Properties predicted by machine learning for materials that may not exist (not calculations)

| Formula | Space group | Method | Elastic constant C33 [GPa] |
|---|---|---|---|
| tetragonal Ba₂CoPdSi₂ | P4̄m2 | ML-r2SCAN+rVV10 | 21 |
| hexagonal SmSnAs | P6₃/mmc | ML-r²SCAN | 98 |